* NdNi4Ag (F-43m), neutral Ni vacancy, Ni-rich: ML-r²SCAN formation energy 0.80 eV
* In3S6Sc (I41/amd), neutral S monovacancy (V_S), S-rich conditions: ML-r²SCAN formation energy 2.22 eV
* N4Sc3Ta (P3m1), neutral N monovacancy (V_N), N-rich conditions: ML-r²SCAN formation energy 3.78 eV
* CaCl2O2 (P-3m1), neutral O monovacancy (V_O), O-rich conditions: ML-r²SCAN formation energy 0.69 eV
* Mn2O4SiZn (Pc), neutral O monovacancy (V_O), O-rich conditions: ML-r²SCAN formation energy 4.91 eV
* Au21Ba14Cu8Sn28Y8 (P4mm), neutral Au monovacancy (V_Au), Au-rich conditions: ML-r²SCAN formation energy 0.67 eV
* NOPZr2 (Pnma), neutral O monovacancy (V_O), O-rich conditions: ML-r2SCAN+rVV10 formation energy 5.70 eV
* HgLa12Ni6 (Im-3), neutral La monovacancy (V_La), La-rich conditions: ML-r²SCAN formation energy 1.46 eV
* BaPt2Zn5 (Immm), neutral Zn vacancy, Zn-rich: ML-GGA-PBEsol formation energy 0.95 eV
* O5Ta2 (C2/m), neutral O monovacancy (V_O), O-rich conditions: ML-r²SCAN formation energy 5.21 eV
* Hf6Rh7Al16 (Fm-3m), neutral Hf vacancy, Hf-rich: ML-r²SCAN formation energy 2.95 eV
* C2GaMo3 (P-6m2), neutral Mo monovacancy (V_Mo), Mo-rich conditions: ML-r²SCAN formation energy 1.48 eV